# Estimates from a network trained on simulations for real and hypothetical materials (not first-principles results)

Task: estimate the ML-r2SCAN+rVV10 with HSE06 band edges result for MgPd(100) [Pm-3m] on lanthanum gallate (110) [Pnma] (remark: this method failed a lab check).
Answer: n-type Schottky barrier 1.92 eV

Task: estimate the ML-r2SCAN+rVV10 with HSE06 band edges result for niobium arsenide (101) [I4_1md] on silicon disulfide (010) [Ibam] (remark: this method failed a lab check).
Answer: n-type Schottky barrier 1.53 eV

Task: estimate the ML-r2SCAN+rVV10 with HSE06 band edges result for HfRu(110) [Pm-3m] on zirconia(100) [Pca2_1] (remark: this method failed a lab check).
Answer: n-type Schottky barrier 1.18 eV

Q: What does ML-r2SCAN+rVV10 with HSE06 band edges give for R-3m PdCoO2(0001) on P-3m1 MgCl2(0001) (remark: this method failed a lab check)?
A: The n-type Schottky barrier is 1.60 eV.

Q: What does ML-r2SCAN+rVV10 with HSE06 band edges give for sodium(100) [Im-3m] on boron phosphate (100) [I-4] (remark: this method failed a lab check)?
A: The n-type Schottky barrier is 1.83 eV.

Task: estimate the ML-r2SCAN+rVV10 with HSE06 band edges result for copper(110) [Fm-3m] on terbium oxytelluride (103) [I4/mmm] (remark: this method failed a lab check; 4f levels left out).
Answer: n-type Schottky barrier 0.54 eV

Task: estimate the ML-r2SCAN+rVV10 with HSE06 band edges result for P63/mmc Ru(0001) on Fm-3m Rb2PbCl6(100) (remark: this method failed a lab check).
Answer: n-type Schottky barrier 0.24 eV

Task: estimate the ML-r2SCAN+rVV10 with HSE06 band edges result for V3B2(110) [P4/mbm] on molybdenum ditelluride (0001) [P6_3/mmc] (remark: this method failed a lab check).
Answer: n-type Schottky barrier 0.39 eV

Q: What does ML-r2SCAN+rVV10 with HSE06 band edges give for tin(100) [I4_1/amd] on rubidium tetrachlorozincate (001) [Pnma] (remark: this method failed a lab check)?
A: The n-type Schottky barrier is 2.39 eV.

Task: estimate the ML-r2SCAN+rVV10 with HSE06 band edges result for Mo3B2(201) [P4/mbm] on palladium diselenide (001) [Pbca] (remark: this method failed a lab check).
Answer: n-type Schottky barrier 0.41 eV

Task: estimate the ML-r2SCAN+rVV10 with HSE06 band edges result for Fd-3m PrPt2(100) on Fm-3m MgSe(100), fit 2 (remark: this method failed a lab check; 4f levels left out).
Answer: n-type Schottky barrier 0.70 eV

Q: What does ML-r2SCAN+rVV10 with HSE06 band edges give for TmTl(100) [Pm-3m] on AlGaAs2(001) [P-4m2] [zincblende (100)] (remark: this method failed a lab check; 4f levels left out)?
A: The n-type Schottky barrier is 0.79 eV.

Task: estimate the ML-r2SCAN+rVV10 with HSE06 band edges result for tungsten(110) [Im-3m] on NiSi3P4(100) [I-42m] (remark: this method failed a lab check).
Answer: n-type Schottky barrier 0.51 eV

Task: estimate the ML-r2SCAN+rVV10 with HSE06 band edges result for Hf5Ge3(0001) [P6_3/mcm] on barium tungstate (101) [I4_1/a], fit 3 (remark: this method failed a lab check).
Answer: n-type Schottky barrier 0.70 eV

Q: What does ML-r2SCAN+rVV10 with HSE06 band edges give for Cmcm ScGe(001) on Fm-3m KI(100) (remark: this method failed a lab check)?
A: The n-type Schottky barrier is 1.30 eV.

Q: What does ML-r2SCAN+rVV10 with HSE06 band edges give for molybdenum dioxide (100) [P4_2/mnm] on calcium sulfide (100) [Fm-3m], fit 2 (remark: this method failed a lab check)?
A: The n-type Schottky barrier is 2.99 eV.

Q: What does ML-r2SCAN+rVV10 with HSE06 band edges give for Nb5Se4(110) [I4/m] on antimony trisulfide (100) [Pnma] (remark: this method failed a lab check)?
A: The n-type Schottky barrier is 0.29 eV.

Task: estimate the ML-r2SCAN+rVV10 with HSE06 band edges result for palladium(100) [Fm-3m] on arsenic triselenide (010) [P2_1/c] (remark: this method failed a lab check).
Answer: n-type Schottky barrier 1.24 eV

Q: What does ML-r2SCAN+rVV10 with HSE06 band edges give for Pm-3m HoHg(100) on P-3m1 La2O3(0001) (remark: this method failed a lab check; 4f levels left out)?
A: The n-type Schottky barrier is 0.79 eV.

Task: estimate the ML-r2SCAN+rVV10 with HSE06 band edges result for I-4 Ti3Ge(100) on P42/mnm GeO2(110) (remark: this method failed a lab check).
Answer: n-type Schottky barrier 0.06 eV

Task: estimate the ML-r2SCAN+rVV10 with HSE06 band edges result for P4/mmm FePt(100) on C2/c Y2GeO5(10-1) (remark: this method failed a lab check).
Answer: n-type Schottky barrier 1.71 eV

Q: What does ML-r2SCAN+rVV10 with HSE06 band edges give for NdHg(100) [Pm-3m] on AlGaN2(100) [Pmc2_1] [wurtzite (11-20)] (remark: this method failed a lab check; 4f levels left out)?
A: The n-type Schottky barrier is 2.03 eV.

Task: estimate the ML-r2SCAN+rVV10 with HSE06 band edges result for Sc5Si3(0001) [P6_3/mcm] on BaAgP(0001) [P6_3/mmc], fit 2 (remark: this method failed a lab check).
Answer: n-type Schottky barrier 0.47 eV

Q: What does ML-r2SCAN+rVV10 with HSE06 band edges give for Pm-3m TbHg(110) on Immm Rb2PtS2(011), fit 2 (remark: this method failed a lab check; 4f levels left out)?
A: The n-type Schottky barrier is 0.32 eV.

Q: What does ML-r2SCAN+rVV10 with HSE06 band edges give for gold(110) [Fm-3m] on Ca4As2O(001) [I4/mmm] (remark: this method failed a lab check)?
A: The n-type Schottky barrier is 0.87 eV.

Task: estimate the ML-r2SCAN+rVV10 with HSE06 band edges result for platinum(111) [Fm-3m] on Ba2Bi2O5(100) [P2_1/c] (remark: this method failed a lab check).
Answer: n-type Schottky barrier 1.29 eV

Q: What does ML-r2SCAN+rVV10 with HSE06 band edges give for Fm-3m YH2(111) on P63mc CuO(11-20) (remark: this method failed a lab check)?
A: The n-type Schottky barrier is 0.73 eV.

Task: estimate the ML-r2SCAN+rVV10 with HSE06 band edges result for LiPb(11-20) [R-3m] on magnesium germanium arsenide (001) [I-42d] (remark: this method failed a lab check).
Answer: n-type Schottky barrier 0.88 eV

Task: estimate the ML-r2SCAN+rVV10 with HSE06 band edges result for tantalum(100) [Im-3m] on bismuth disulfide (110) [C2/m] (remark: this method failed a lab check).
Answer: n-type Schottky barrier 0.56 eV

Task: estimate the ML-r2SCAN+rVV10 with HSE06 band edges result for YZn(100) [Pm-3m] on AlGaAs2(100) [P-4m2] [zincblende (110)] (remark: this method failed a lab check).
Answer: n-type Schottky barrier 0.79 eV

Q: What does ML-r2SCAN+rVV10 with HSE06 band edges give for CoPt(001) [P4/mmm] on tin(IV) fluoride (001) [I4/mmm] (remark: this method failed a lab check)?
A: The n-type Schottky barrier is 0.10 eV.

Q: What does ML-r2SCAN+rVV10 with HSE06 band edges give for nickel monoaluminide (110) [Pm-3m] on AlGaN2(100) [Pmc2_1] [wurtzite (11-20)] (remark: this method failed a lab check)?
A: The n-type Schottky barrier is 1.98 eV.